According to ML-r²SCAN, the Ag(Ba) alloy at 450 K has a free energy of segregation to grain boundaries of -1.43 eV. At the ML-r²SCAN level, the Ti(As) alloy at 500 K shows a free energy of segregation to grain boundaries of -0.47 eV. At the ML-r²SCAN level, the Ir(Cr) alloy at 550 K shows a free energy of segregation to grain boundaries of -0.12 eV. According to ML-r²SCAN, N in Cu at 450 K has a free energy of segregation to grain boundaries of -0.66 eV. According to ML-r²SCAN, the Ti(Cd) alloy at 550 K has a free energy of segregation to grain boundaries of -0.26 eV. According to ML-r²SCAN, the W(Sc) alloy at 400 K has a free energy of segregation to grain boundaries of -0.82 eV. According to ML-r²SCAN, the Pd(Re) alloy at 550 K has a free energy of segregation to grain boundaries of -0.18 eV. At the ML-r²SCAN level, the Cu(As) alloy at 700 K shows a free energy of segregation to grain boundaries of -0.59 eV.